Machine-learning estimates, not calculations

According to ML-HSE06, the Sn_In-W_In complex in cubic InP (F-43m) has a Fermi-level-dependent binding energy at the conduction band's bottom of 0.03 eV.

According to ML-estimated HSE06, a single Y atom replacing La directly beside the Ta-on-La substitution in hexagonal La2O3 (P-3m1) has a pair binding energy for a Fermi level at mid-gap of 0.26 eV.

At the ML-estimated HSE06 level, the Mg_Hf-P_Hf complex in hafnon (HfSiO4) shows a charge-conserving binding energy for Mg_Hf(-2) + P_Hf(-3) → Mg_Hf–P_Hf(-5) of -1.57 eV.

At the surrogate HSE06 level, an extra, interstitial Cr atom beside a Nb_Al substitution in wurtzite AlN shows a fixed-charge binding energy (q = -2) of 1.65 eV.

According to ML-HSE06, a sodium interstitial beside substitutional silver on the silicon sublattice in diamond cubic Si (Fd-3m) has a complex binding energy for total charge 0 of 0.79 eV.

According to ML-HSE06, the nearest-neighbour pair of the Si_Zr substitutional defect and the W_Zr substitutional defect in monoclinic ZrO2 (P21/c) has a stabilization energy of the pair in Si_Zr(-1) + W_Zr(-1) → Si_Zr–W_Zr(-2) of 0.1 eV.

At the surrogate HSE06 level, a nearest-neighbor pair of the O vacancy and Li substituting for Al in α-Al2O3 shows a binding energy when E_F lies at the conduction band's bottom of -0.2 eV.

At the ML-estimated HSE06 level, the C-on-O substitution and an interstitial Cr atom on neighbouring sites in anatase TiO2 (I41/amd) shows a pair binding energy (C_O(+1) + Cr_i(+1) → C_O–Cr_i(+2)) of 1.17 eV.

According to estimated HSE06, Y on Mg's site next to Y on Mg's site in periclase (MgO) has a pair binding energy for a Fermi level at the conduction band's bottom of 0.81 eV.

According to ML-HSE06, arsenic substituting for hafnium paired with tantalum in place of one hafnium atom in monoclinic HfO2 (P21/c) has a pair binding energy (As_Hf(-3) + Ta_Hf(-1) → As_Hf–Ta_Hf(-4)) of -0.11 eV.

According to estimated HSE06, the nearest-neighbour pair of a single Na atom replacing In and Sn at a site normally held by In in InGaZnO4 (P2/m) (an ordered alloy) has a charge-neutral pair binding energy of 2.91 eV.

At the estimated HSE06 level, one Ta atom in place of a host Zn atom in the first coordination shell of Sb occupying one Zn site in wurtzite ZnO shows a stabilization energy of the pair in Sb_Zn(+1) + Ta_Zn(+2) → Sb_Zn–Ta_Zn(+3) of -0.65 eV.

At the surrogate HSE06 level, F at a Sb site next to substitutional Si on the Sb sublattice in zinc-blende GaSb shows a binding energy of the neutral pair of 0.56 eV.

At the ML-HSE06 level, the nearest-neighbour pair of K substituting for Zr and one H atom in an interstitial position in HfZrO4 (Pc) (an ordered alloy) shows a binding energy of the 0 complex of 0.6 eV.

According to ML-estimated HSE06, a complex of the Sb-on-Ga substitution and a single P vacancy at nearest-neighbour separation in zinc-blende GaP (F-43m) has a pair binding energy (Sb_Ga(0) + v_P(-2) → Sb_Ga–v_P(-2)) of 1.98 eV.

According to ML-estimated HSE06, the F_N-Ti_Ga complex in wurtzite GaN has a neutral-state association energy of 0.62 eV.

According to estimated HSE06, the B_Si-Be_i pair in 4H-SiC (P63mc) has an energy gain upon B_Si(-1) + Be_i(+2) → B_Si–Be_i(+1) of 2.59 eV.

According to ML-predicted HSE06, the Mn_Ga-Ga_i complex in zinc-blende GaAs (F-43m) has a binding energy for all-neutral constituents of 1.92 eV.

At the estimated HSE06 level, Ta on the Ca sublattice as a nearest neighbour of Ta occupying one Ca site in fluorite CaF2 shows a binding energy for Ta_Ca(-1) + Ta_Ca(0) → Ta_Ca–Ta_Ca(-1) of 1.59 eV.

At the estimated HSE06 level, a complex of an interstitial H atom and a single Si vacancy at nearest-neighbour separation in quartz (SiO2) (P3221) shows a binding energy (positive if they attract) (between neutral defects) of 4.84 eV.

According to ML-estimated HSE06, a complex of Cl at an O site and a Cl interstitial in rutile GeO2 has an energy lowering upon pairing, Cl_O(+1) + Cl_i(-1) → Cl_O–Cl_i(0) of 0.91 eV.

According to surrogate HSE06, Mo on the Zr site next to a Na_Si substitution in zircon-type ZrSiO4 has a complex binding energy, Mo_Zr(0) + Na_Si(-3) → Mo_Zr–Na_Si(-3) of 0.44 eV.

At the ML-estimated HSE06 level, a complex of interstitial Be and interstitial H in diamond-cubic Ge (Fd-3m) shows an energy released by the reaction Be_i(0) + H_i(+1) → Be_i–H_i(+1) of 1.74 eV.

According to ML-predicted HSE06, the O monovacancy paired with one Cu atom in place of a host In atom at nearest-neighbour distance in cubic In2O3 has a binding energy with pair and constituents neutral of 4.45 eV.